| Crystal | Symmetry | Method | Onset of direct absorption at 1 per μm [eV] |
|---|---|---|---|
| Cs3Ru2Cl9 | P63/mmc, hexagonal | ML-r2SCAN+rVV10 shifted to the HSE06 gap | 1.8 |
| SbNbLuO6 | Fmm2 | ML-r2SCAN+U shifted to the HSE06 gap | 2.2 |
| Y2WO6 | P42/mnm | ML-r2SCAN shifted to the HSE06 gap | 4.5 |
| CsRbTe | F-43m, cubic | ML-r2SCAN+rVV10 shifted to the HSE06 gap | 3.1 |
| RbLi3ZnIBr5 | R3m, rhombohedral | ML-r2SCAN shifted to the HSE06 gap+SOC | 4.0 |
| Mn7H19IN2 | P21, monoclinic | ML-r2SCAN+rVV10 shifted to the HSE06 gap | 2.9 |
| MgSbH14C15N3O4 | P21/m | ML-r2SCAN+rVV10 shifted to the HSE06 gap | 3.2 |
| Sr3ZnV2O9 | P-3m1, trigonal | ML-r2SCAN shifted to the HSE06 gap | 3.1 |
| CsAg(NO3)2 | C2/c, monoclinic | ML-r2SCAN shifted to the HSE06 gap | 4.6 |
| C8H8N2Se | P4/mmm, tetragonal | ML-r2SCAN+rVV10 shifted to the HSE06 gap | 3.2 |
| K4BiF8 | Pnma | ML-r2SCAN+U shifted to the HSE06 gap | 3.7 |
| La2YScSe6 | P21/c, monoclinic | ML-r2SCAN+rVV10 shifted to the HSE06 gap | 2.6 |
| Li2ThBr6 | Pnnm, orthorhombic | ML-r2SCAN+rVV10 shifted to the HSE06 gap | 5.3 |
| Fr2CsCoF6 | Immm | ML-r2SCAN+U shifted to the HSE06 gap | 4.5 |
| Ag(OH)F | P212121, orthorhombic | ML-r2SCAN shifted to the HSE06 gap | 1.8 |
| BaPr2MnS5 | I4/mcm, tetragonal | ML-r2SCAN shifted to the HSE06 gap | 2.5 |